Calculated results with some random noise added

| Formula | Case | Theory | Binding energy (positive if they attract) (between neutral defects) [eV] |
|---|---|---|---|
| m-hafnium oxide | complex formed by F replacing O and Ti replacing Hf | approximate hybrid DFT (HSE06) | 2.42 |